Predictions of a model fitted to DFT for materials that may not exist (not first-principles results).

## triclinic Ga<sub>3</sub>MgO<sub>6</sub> (P1)
ML-r²SCAN+U results
remark: without LO-TO splitting
highest Γ-point phonon frequency: 760 1/cm